compound & space group & theory & magnitude of the spin polarization at the Fermi level [%] \\
\hline
trigonal Al$_2$CrO$_4$ & P$\bar{3}$m1 & ML-r2SCAN+rVV10 & 12.5 \\